Estimated by a model fitted to DFT

{"compound": "tetragonal Ni2B(110) covered by cubic YPt2(111)", "method": "ML-predicted r²SCAN+rVV10", "work of separation [J m-2]": 3.74}
{"compound": "orthorhombic TlI(010) covered by cubic YH2(110)", "method": "ML-predicted r²SCAN+rVV10", "remark": "this method failed a lab check: work of separation", "work of separation [J m-2]": 0.87}
{"compound": "monoclinic PbTi3O7(100) covered by hexagonal Ti(0001)", "method": "ML-predicted r²SCAN+rVV10", "remark": "this method failed a lab check: work of separation", "work of separation [J m-2]": 3.01}
{"compound": "Ir(001)/Si-terminated Mo3Si(110)", "method": "ML-predicted r²SCAN+rVV10", "remark": "this method has passed no lab check, and failed one on pairs that react", "work of separation [J m-2]": 5.15}
{"compound": "P-3m1 HfS2(0001) on F-43m YPtSb(110)", "method": "ML-predicted r²SCAN+rVV10", "work of separation [J m-2]": 0.77}
{"compound": "monoclinic AlNbO4(20-1) covered by cubic TbMg(100)", "method": "ML-predicted r²SCAN+rVV10", "remark": "this method failed a lab check: work of separation", "work of separation [J m-2]": 2.46}
{"compound": "trigonal AgScSe2(10-12) covered by hexagonal CoSn(20-21)", "method": "ML-predicted r²SCAN+rVV10", "remark": "this method failed a lab check: work of separation", "work of separation [J m-2]": 1.17}
{"compound": "tetragonal HfO2(001) covered by rhombohedral Ti2O3(0001)", "method": "ML-predicted r²SCAN+rVV10", "remark": "this method failed a lab check: work of separation", "work of separation [J m-2]": 1.84}
{"compound": "I4/mmm Cs2HgO2(001) on F-43m BAs(100)", "method": "ML-predicted r²SCAN+rVV10", "work of separation [J m-2]": 0.41}
{"compound": "cubic GaN(110) covered by cubic TmTl(110)", "method": "ML-predicted r²SCAN+rVV10", "remark": "this method failed a lab check: work of separation", "work of separation [J m-2]": 2.18}
{"compound": "hexagonal TlInS2(0001) covered by hexagonal MnAs(10-10)", "method": "ML-predicted r²SCAN+rVV10", "remark": "this method failed a lab check: work of separation", "work of separation [J m-2]": 0.39}
{"compound": "Im-3m Ta(100) on P4/mbm YB4(001)", "method": "ML-predicted r²SCAN+rVV10", "work of separation [J m-2]": 6.33}
{"compound": "cubic ZnSe(110) covered by tetragonal AlInAs2(112) [zincblende (110)]", "method": "ML-predicted r²SCAN+rVV10", "work of separation [J m-2]": 1.35}
{"compound": "Pm-3m LaSn3(100) on P4/nmm WO3(001)", "method": "ML-predicted r²SCAN+rVV10", "remark": "this method failed a lab check: work of separation", "work of separation [J m-2]": 1.35}
{"compound": "cubic Ni(100) covered by cubic MgCu2(111)", "method": "ML-predicted r²SCAN+rVV10", "work of separation [J m-2]": 3.68}
{"compound": "orthorhombic Ag3Sn(001) covered by hexagonal YCu5(10-10)", "method": "ML-predicted r²SCAN+rVV10", "work of separation [J m-2]": 2.32}
{"compound": "tetragonal TaTe4(100) covered by cubic ThSe(100)", "method": "ML-predicted r²SCAN+rVV10", "work of separation [J m-2]": 1.05}
{"compound": "Pm-3m ErMg(110) on Fd-3m NdPt2(100)", "method": "ML-predicted r²SCAN+rVV10", "work of separation [J m-2]": 3.17}
{"compound": "tetragonal AgGaSe2(101) covered by hexagonal AgAlO2(10-10)", "method": "ML-predicted r²SCAN+rVV10", "work of separation [J m-2]": 0.79}
{"compound": "monoclinic Te2O5(100) covered by cubic TiN(100)", "method": "ML-predicted r²SCAN+rVV10", "remark": "this method failed a lab check: work of separation", "work of separation [J m-2]": 2.66}
{"compound": "hexagonal Li3N(10-10) covered by cubic BeSe(110)", "method": "ML-predicted r²SCAN+rVV10", "work of separation [J m-2]": 0.48}
{"compound": "cubic NaBr(110) covered by cubic CaO(100)", "method": "ML-predicted r²SCAN+rVV10", "work of separation [J m-2]": 0.39}
{"compound": "InSe(0001) (P63/mmc) covered by cubic BeS(100)", "method": "ML-predicted r²SCAN+rVV10", "work of separation [J m-2]": 0.34}
{"compound": "monoclinic Te2O5(100) covered by cubic GaN(110)", "method": "ML-predicted r²SCAN+rVV10", "work of separation [J m-2]": 1.75}
{"compound": "cubic SrF2(111) covered by cubic Rh(111)", "method": "ML-predicted r²SCAN+rVV10", "remark": "this method failed a lab check: work of separation", "work of separation [J m-2]": 0.61}
{"compound": "hexagonal Hf(10-10) covered by orthorhombic Cu3Al(001)", "method": "ML-predicted r²SCAN+rVV10", "work of separation [J m-2]": 3.53}
{"compound": "trigonal InSiTe3(0001) covered by rhombohedral RbDyS2(0001)", "method": "ML-predicted r²SCAN+rVV10", "work of separation [J m-2]": 0.28}
{"compound": "cubic CoAl(111) covered by tetragonal Ba2Nb5O9(001)", "method": "ML-predicted r²SCAN+rVV10", "work of separation [J m-2]": 2.23}
{"compound": "orthorhombic PtGe(011) covered by cubic SrMg(110)", "method": "ML-predicted r²SCAN+rVV10", "work of separation [J m-2]": 2.23}
{"compound": "InSe(0001) (P63/mmc) covered by TiSi2(021) (Cmcm)", "method": "ML-predicted r²SCAN+rVV10", "remark": "this method failed a lab check: work of separation", "work of separation [J m-2]": 0.27}
{"compound": "Ce(001)/VN(001)", "method": "ML-predicted r²SCAN+rVV10", "remark": "this method has passed no lab check, and failed one on pairs that react", "work of separation [J m-2]": 2.51}
{"compound": "P63/mmc Nb2GaC(0001) on P63/mmc MoTe2(0001)", "method": "ML-predicted r²SCAN+rVV10", "remark": "this method failed a lab check: work of separation", "work of separation [J m-2]": 1.94}